Estimates from a network trained on simulations for materials that may not exist (not simulated directly)

According to ML-HSE06, AgInTiS4 [I-4] has a high-frequency dielectric constant of 5.94.
At the ML-r²SCAN level, CaAuO4 [P21/m] shows a rigidity modulus of 33.4 GPa.
At the ML model of a dielectric-dependent hybrid with spin–orbit coupling level, the interface of LaScO3 with BaTiO3, coherently strained to (001)-oriented BaSn0.25Ti0.75O3 (remark: this method failed a lab check) shows a conduction band lineup (BaTiO3 measured from LaScO3) of -2.76 eV.
According to ML-r2SCAN+rVV10, amorphous Si64In28Ag8 oxide (remark: a learned potential made the glass) has a tensile modulus of 72 GPa.
According to ML-r²SCAN, a neutral Ni-site vacancy in tetragonal PtNiSc2P [P4/mmm] (Ni-rich) has an E_f of 0.81 eV.
According to ML-r²SCAN, a (2 0 1)-oriented surface of monoclinic Ti6Sr [C2/m] has a work function Φ of 2.98 eV.
According to ML-HSE06 with spin–orbit coupling, the interface of InGaAs (25% In) with In0.5Al0.5As0.75P0.25, coherently strained to (001)-oriented GaAs (remark: this method failed a lab check) has a valence band lineup (In0.25Ga0.75As measured from In0.5Al0.5As0.75P0.25) of 0.34 eV.
At the ML-r2SCAN+rVV10 level, double-layer NbCr2Te3 (remark: this method failed a lab check) shows a separation energy per unit area of 0.353 J/m2.
At the ML-r2SCAN with HSE06 band edges level, Br at the S position in zincblende magnesium sulphide (remark: further charges may be stable) shows a (0/+1) donor level above the valence band of 4.29 eV.
According to ML-r²SCAN, the 6H-SiC(0001)/Y2Au interface has a γ_int of 1.28 J/m2.
At the ML model of the study of a defect (r2SCAN, against HSE06's band edges, with one trapped carrier's self-interaction removed) level, Y at the Er position in monoclinic MoEr2O6 [C2/c] (remark: further charges may be stable) shows an energy of formation of the defect with the Fermi energy at the gap centre, in the growth limit that favours it of 0.09 eV.
At the ML-r²SCAN level, triclinic Li3AlMo2O14V2 [P-1] shows an εs of 8.7.
According to ML-r2SCAN+rVV10, amorphous YZrHfOx (Y:Zr:Hf = 44:41:15) (remark: a learned potential made the glass) has a material density of 5.97 g/cm3.
According to ML-r2SCAN+rVV10, monoclinic Nb7S9 [C2] has an enthalpy of formation of -1.28 eV per atom.
According to ML-r²SCAN, tetragonal TiGaSbO6 [P-42_1m] has a B0 of 224 GPa.
At the ML-r²SCAN level, triclinic Ti2Fe3Ni3P4Pt4 [P1] shows a Drude plasma frequency of 1.66 eV.
According to ML-r²SCAN, tetragonal SnRh2Zr2 [P4/mbm] has a Drude plasma frequency of 3.61 eV.
At the ML-PBEsol level, rhombohedral AlGaPd [R3m] shows a B0 of 119 GPa.
According to ML-r²SCAN, a neutral Se-site vacancy in orthorhombic Zr2Se [Pnnm] (Se-rich) has an E_f of 4.42 eV.
According to ML-r2SCAN+rVV10, amorphous Ge–Sb–Te–Se (9 at.% Ge, 46 at.% Sb, 29 at.% Te and 16 at.% Se) (remark: a learned potential made the glass) has a formation energy E_f of 0.01 eV per atom.
At the ML-r2SCAN with HSE06's shift level, amorphous La78Mg22 oxide (remark: a learned potential made the glass; this method failed a lab check) shows an estimated optical band gap Eg from the Tauc plot of 4.89 eV.
According to ML-r2SCAN+rVV10 with HSE06 band edges, the FeAs2(010) (Pnnm)/LaTaO4(100) (P2_1/c) heterointerface, fit 3 has a valence band lineup (FeAs2 measured from LaTaO4) of 2.47 eV.
According to ML-r2SCAN+rVV10, Ru(0001) in contact with zinc blende-structured SiC(110) (remark: this method failed a lab check) has an interface separation energy of 4.00 J/m2.
At the ML-r2SCAN+U level, orthorhombic CuFeO5As [Pnma] (remark: without LO-TO splitting) shows an ω_max(Γ) of 913 1/cm.
At the ML model of the study of adsorption in HSE06+D4 (starting from r2SCAN's structures) level, the (120) surface of Ba4AlAg2 [Pnma] shows a HSE06-D4 adsorption energy of CO of -1.50 eV.
At the ML-r²SCAN level, rhombohedral W7RuSn2Ni3La [R-3m] (remark: without LO-TO splitting) shows an ω_max(Γ) of 288 1/cm.
According to ML-r2SCAN+rVV10, AlGeTe3 [R-3] (temperature: 300) has a Tr(κL)/3 of the isotopically pure material at room temperature (BTE, r2SCAN functional) of 4.0 W/(m·K).
At the ML-r²SCAN level, RhPt on amorphous HfO2 (remark: a learned potential made the glass; this method failed a lab check) shows a metal gate effective work function of 4.95 eV.
At the ML-r²SCAN level, cubic LaPdMgSc [F-43m] shows a B0 of 62 GPa.
According to ML-HSE06, vanadium at the Hf position in rhombohedral Hf7Ca2O16 [R-3] (remark: further charges may be stable) has a (-1/0) acceptor level above the valence band of 2.90 eV.
At the ML-r2SCAN+rVV10 level, monoclinic AuP2S2 [C2/m] shows a Drude plasma frequency of 1.86 eV.
According to ML-HSE06, F at the Se position in triclinic Al6Ca4O12Se [P-1] (remark: further charges may be stable) has a (0/+1) donor level above the valence band of 3.85 eV.